Machine-learning estimates, not calculations

estimated r2SCAN gives Zr migration by the interstitial mechanism in Al2O3 (space group C2/m) (θ-phase, charge 0) a migration barrier of 0.95 eV.
ML-estimated HSE06 gives a Be atom occupying a Hf site next to Nb replacing a Hf atom in monoclinic HfO2 a binding energy of the -2 complex of 0.22 eV.
estimated HSE06 gives the 1NN complex of Re on the Zr sublattice with one Si atom in place of a host Zr atom in Hf0.5Zr0.5O2 in hafnia's polar orthorhombic form, with Hf and Zr in alternate (001) planes a binding energy when E_F lies at the host's own trapped hole's level of 0.16 eV.
ML-HSE06 gives the nearest-neighbour configuration of Na at an interstitial site and Ga substituting for As in zinc-blende GaAs (space group F-43m) (remark: shallow levels aren't counted) a charge transition level (+1/0) below the conduction band minimum of 1.18 eV.
ML-estimated HSE06 gives the Al_W-Ta_W complex in 2H-WS2 (space group P63/mmc) (remark: shallow levels aren't counted) a -1/-2 ionization level above the VBM of 0.35 eV.
ML-estimated HSE06 predicts that the interstitial Cr atom in the 0 charge state in ZrO2 (monoclinic) has a rate-limiting migration barrier of 2.46 eV.
estimated HSE06 predicts that a Na_B substitution next to a Fe atom at an interstitial site in zinc-blende BAs (remark: shallow levels aren't counted) has a 0/-1 transition level relative to the CBM (downward) of 0.46 eV.
ML-estimated HSE06 gives a single O interstitial and an extra Li atom between lattice sites on neighbouring sites in alpha-quartz SiO2 (space group P3221) a binding energy with pair and constituents neutral of 4.97 eV.
ML-predicted HSE06 gives the Br_O-C_i pair in bixbyite In2O3 (space group Ia-3) a charge-conserving binding energy for Br_O(+1) + C_i(+4) → Br_O–C_i(+5) of -1.41 eV.
ML-predicted HSE06 gives O occupying one Ge site and N on the Si sublattice on neighbouring sites in SiGe, ordered as zinc blende (the real alloy is random) a binding energy evaluated at mid-gap of 2.24 eV.
surrogate HSE06 hybrid DFT predicts that interstitial H next to interstitial vanadium (V, which isn't a vacancy) in diamond cubic Si (space group Fd-3m) (remark: shallow levels aren't counted) has a transition level ε(+1/0) measured from the VBM of 0.65 eV.
ML-HSE06 predicts that the nearest-neighbour pair of one Sb atom in place of a host Ge atom and Se on the O sublattice in rutile GeO2 (space group P42/mnm) (remark: shallow levels aren't counted) has a transition level above valence band (+2/+1) of 0.53 eV.